The neutral v_W defect in La3Zr2Ge5W5 (P2/c) (W-rich growth conditions) was studied in ML-r²SCAN, where its E_form equals 1.7 eV. A neutral Hf vacancy in HfNi2 (I41/amd) (Hf-rich) was studied in ML-r²SCAN, where its E_form equals 3.6 eV. A neutral Ga vacancy in Ga5Zr3Ba8 (R-3m) (Ga-rich) was studied in ML-r²SCAN, where its E_form equals 1.7 eV. The neutral v_O defect in K2Bi(IO3)5 (Aem2) (O-rich growth conditions) was studied in ML-r²SCAN, where its E_form equals 1.3 eV. The neutral v_S defect in SrZnS2 (Cmc21) (S-rich growth conditions) was studied in ML-r²SCAN, where its E_form equals 3.5 eV. The neutral v_Ca defect in CaGeO3 (C2/c) (Ca-rich growth conditions) was studied in ML-r²SCAN, where its E_form equals 11.4 eV. Within ML-r²SCAN, the neutral v_As defect in AgFeAs (P4/nmm) (As-rich growth conditions) is found to have an E_form of 2.2 eV. Within ML-r²SCAN, the neutral v_Nb defect in W7Nb (Im-3m) (Nb-rich growth conditions) is found to have an E_form of 4.4 eV. Within ML-r²SCAN, the neutral v_Pt defect in PtZn7 (Fm-3m) (Pt-rich growth conditions) is found to have an E_form of 2.0 eV. Within ML-r²SCAN, the neutral v_O defect in Ir2SO3 (P32) (O-rich growth conditions) is found to have an E_form of 2.9 eV. The neutral v_Ti defect in Ti9Ir3C4O11 (Immm) (Ti-rich growth conditions) was studied in ML-r²SCAN, where its E_form equals 4.2 eV. The neutral v_O defect in Ag2MnSiO4 (Pmn21) (O-rich growth conditions) was studied in ML-r²SCAN, where its E_form equals 4.0 eV. A neutral N vacancy in PrFeThN3 (Imm2) (N-rich) was studied in ML-r²SCAN+rVV10, where its E_form equals 2.2 eV. A neutral Ba vacancy in BaLa7As6S2 (Pmmm) (Ba-rich) was studied in ML-r²SCAN+rVV10, where its E_form equals 3.8 eV. Within ML-r²SCAN, the neutral v_Ga defect in GaY3N2 (P63/mmc) (Ga-rich growth conditions) is found to have an E_form of 2.0 eV. Within ML-r²SCAN, the neutral v_La defect in LaCu2Ge2 (I4/mmm) (La-rich growth conditions) is found to have an E_form of 4.7 eV. Within ML-r²SCAN, the neutral v_Se defect in RbHSeO4 (P212121) (Se-rich growth conditions) is found to have an E_form of 5.1 eV. A neutral S vacancy in CaAl2SiS6 (P4/ncc) (S-rich) was studied in ML-r²SCANh, where its E_form equals 3.0 eV. Within ML-r²SCAN, a neutral F vacancy in K2NbO2F3 (Pnma) (F-rich) is found to have an E_form of 5.8 eV. A neutral Ag vacancy in AgIn2AsSe2 (I-4m2) (Ag-rich) was studied in ML-r²SCAN+rVV10, where its E_form equals 0.5 eV. Within ML-r²SCAN+rVV10, the neutral v_Te defect in NiTe2 (Pa-3) (Te-rich growth conditions) is found to have an E_form of 1.6 eV. Within ML-r²SCAN, the neutral v_Pt defect in Pt (P63/mmc) (Pt-rich growth conditions) is found to have an E_form of 0.6 eV. Within ML-r²SCAN, the neutral v_W defect in ZnWO3F2 (P21/m) (W-rich growth conditions) is found to have an E_form of 14.5 eV. Within ML-r²SCAN, the neutral v_B defect in Mn5FeB2 (I4/mcm) (B-rich growth conditions) is found to have an E_form of 2.0 eV. Within ML-r²SCAN, the neutral v_Ba defect in hexagonal perovskite Ba5Ta4O15 (Ba-rich growth conditions) is found to have an E_form of 9.6 eV. Within ML-r²SCAN, the neutral Va_Zn defect in RbZn2VSe4 (Ama2) (Zn-rich growth conditions) is found to have an E_form of 1.8 eV. The neutral v_Si defect in Ta2BeSi (I4/mmm) (Si-rich growth conditions) was studied in ML-r²SCAN, where its E_form equals 3.1 eV. Within ML-r²SCAN+rVV10, the neutral v_Te defect in Ag2Ge2Te5 (P-3m1) (Te-rich growth conditions) is found to have an E_form of 0.6 eV. The neutral v_O defect in InFeGaO4 (I4/mmm) (O-rich growth conditions) was studied in ML-r²SCAN, where its E_form equals 4.2 eV. Within ML-r²SCAN, the neutral v_O defect in Cu8HfMo7O24 (P2) (O-rich growth conditions) is found to have an E_form of 3.8 eV. Within ML-r²SCAN, a neutral Si vacancy in MnSi2CN2 (P63mc) (Si-rich) is found to have an E_form of 5.5 eV. Within ML-r²SCAN+rVV10, a neutral Te vacancy in In2AlCrTe6 (C2/c) (Te-rich) is found to have an E_form of 1.6 eV.